Machine-learning estimates, not calculations

Within ML-estimated r2SCAN+rVV10, CoSn₂(100) on a Cu₃Al(021) substrate is found to have a work of separation W_sep of 1.92 J m-2.
Within ML-estimated r2SCAN+rVV10, Cmcm Pd3Te2(110) on I4/mcm Hf2Si(101) is found to have a work of separation W_sep of 3.61 J m-2.
Within ML-estimated r2SCAN+rVV10, Yb(110) on an IrO₂(110) substrate is found to have a work of separation W_sep of 3.8 J m-2.
VP(101̄0) on a TaB₂(0001) substrate was studied in ML-estimated r2SCAN+rVV10, where its work of separation W_sep equals 3.88 J m-2.
Within ML-estimated r2SCAN+rVV10, Ba₃GeO(010) on a GdAlO₃(001) substrate is found to have a work of separation W_sep of 0.89 J m-2.
Pd₇Se₄(100) on a Pt₂Si(112) substrate was studied in ML-estimated r2SCAN+rVV10, where its work of separation W_sep equals 2.42 J m-2.
Within ML-estimated r2SCAN+rVV10, Al(111) deposited on α-MoB-structured MoB(112) (remark: this method has passed no lab check, and failed one on pairs that react) is found to have a work of separation W_sep of 3.07 J m-2.
Within ML-estimated r2SCAN+rVV10, NdSe₂(100) on a TaBO₄(110) substrate is found to have a work of separation W_sep of 0.7 J m-2.
Within ML-estimated r2SCAN+rVV10, P63/mmc Ti2AlC(0001) on Imm2 Cu2SnTe3(101) is found to have a work of separation W_sep of 2.9 J m-2.
Within ML-estimated r2SCAN+rVV10, Os(0001) deposited on Ti-terminated Mn5Si3-structured Ti₅Si₃(101̄1) (remark: this method has passed no lab check, and failed one on pairs that react) is found to have a work of separation W_sep of 4.67 J m-2.
CuPd(110) on Li2SiO3(100) (lithium metasilicate structure) was studied in ML-estimated r2SCAN+rVV10 (remark: this method failed a lab check: a work of adhesion's change between two substrates), where its work of separation W_sep equals 0.66 J m-2.
TbHg(100) on a Na(110) substrate was studied in ML-estimated r2SCAN+rVV10, where its work of separation W_sep equals 0.93 J m-2.
Within ML-estimated r2SCAN+rVV10, NbC(100) on a Zr₂Ni(101) substrate is found to have a work of separation W_sep of 3.29 J m-2.
Within ML-estimated r2SCAN+rVV10, NiB(010) on a LiZn(100) substrate is found to have a work of separation W_sep of 2.9 J m-2.
Within ML-estimated r2SCAN+rVV10, Pb(111) on a LiO(101̄0) substrate (remark: this method failed a lab check: work of separation) is found to have a work of separation W_sep of 0.43 J m-2.
Within ML-estimated r2SCAN+rVV10, Pt₃Ge(211) on a cubic ZnS(110) substrate (remark: this method failed a lab check: work of separation) is found to have a work of separation W_sep of 1.28 J m-2.